Surrogate-model predictions

Pa-3 PdSb₂(100) covered by P6₃/mmc Nb₂GaC(0001) by ML-r2SCAN+rVV10 -> separation work 3.06 J m⁻²
F-43m BeSe(110) covered by I4/mmm Ba₄As₂O(101) by ML-r2SCAN+rVV10 -> separation work 0.43 J m⁻²
Ti(0001)/HfGeO₄(001) stack by ML-r2SCAN+rVV10 (remark: this method failed a lab check: a work of adhesion's change between two substrates) -> ideal work of separation (W_sep) 4.24 J m⁻²
R-3m Pt₂Te₃(0001) covered by Fm-3m Ir₂P(111) by ML-r2SCAN+rVV10 -> separation work 2.02 J m⁻²
P4/mmm BaNb4O6(001) on P63/mmc MnSb(10-10) by ML-r2SCAN+rVV10 -> separation work 0.71 J m⁻²
P-4m2 Si₃Ge(110) [diamond structure (100)] covered by Fm-3m Al(110) by ML-r2SCAN+rVV10 (remark: this method failed a lab check: work of separation) -> separation work 1.93 J m⁻²
P-3m1 Sm₂O₂Se(01-11) covered by Fm-3m HfN(100) by ML-r2SCAN+rVV10 (remark: this method failed a lab check: work of separation) -> separation work 1.7 J m⁻²
I41md NbP(001) on Fm-3m CsF(100) by ML-r2SCAN+rVV10 (remark: this method failed a lab check: work of separation) -> separation work 0.64 J m⁻²
K(110) on CaO(110) (rock salt structure) by ML-r2SCAN+rVV10 (remark: this method failed a lab check: a work of adhesion's change between two substrates) -> ideal work of separation (W_sep) 0.63 J m⁻²
Fm-3m Ar(110) on I-4 Cu2ZnSnS4(100) by ML-r2SCAN+rVV10 -> separation work 0.15 J m⁻²
I4/mcm CoSn₂(100) covered by P-3m1 Ta₂C(0001) by ML-r2SCAN+rVV10 -> separation work 3.15 J m⁻²
P6₃/mmc MoTe₂(0001) covered by I4₁/amd ScVO₄(100) by ML-r2SCAN+rVV10 -> separation work 0.35 J m⁻²
P6₃/mmc V₂AlC(0001) covered by P6/mmm VB₂(10-12) by ML-r2SCAN+rVV10 -> separation work 4.79 J m⁻²
Fm-3m Co2MnSn(100) on Fm-3m SrF2(111) by ML-r2SCAN+rVV10 (remark: this method failed a lab check: work of separation) -> separation work 0.84 J m⁻²
Al(001)/InTaO₄(−111) stack by ML-r2SCAN+rVV10 (remark: this method failed a lab check: a work of adhesion's change between two substrates) -> ideal work of separation (W_sep) 1.53 J m⁻²
I4/mcm W2B(211) on Im-3m Fe(100) by ML-r2SCAN+rVV10 -> separation work 4.82 J m⁻²
I4/mcm Ni₂B(110) covered by Pm-3n V₃Sb(100) by ML-r2SCAN+rVV10 -> separation work 4.35 J m⁻²
Mg(0001)/LaAlO₃(10−14) stack by ML-r2SCAN+rVV10 (remark: this method failed a lab check: a work of adhesion's change between two substrates) -> ideal work of separation (W_sep) 0.98 J m⁻²
P6₃mc ZnO(11-20) covered by R-3c Ti₂O₃(01-12) by ML-r2SCAN+rVV10 (remark: this method failed a lab check: work of separation) -> separation work 2.5 J m⁻²
Pm-3n Nb₃Au(110) covered by Fm-3m Th(100) by ML-r2SCAN+rVV10 -> separation work 3.34 J m⁻²
P42/mnm GeO2(100) on C2/m Zn2V2O7(110) by ML-r2SCAN+rVV10 -> separation work 0.92 J m⁻²
I4₁/amd ThCl₄(101) covered by P-3m1 SrMg₂As₂(10-11) by ML-r2SCAN+rVV10 -> separation work 0.29 J m⁻²
Os(0001) on NbC(110) (rock salt structure) by ML-r2SCAN+rVV10 (remark: this method has passed no lab check, and failed one on pairs that react) -> ideal work of separation (W_sep) 5.02 J m⁻²
Fm-3m Co2MnSi(111) on P63/m Sr3GaN3(0001) by ML-r2SCAN+rVV10 (remark: this method failed a lab check: work of separation) -> separation work 2.51 J m⁻²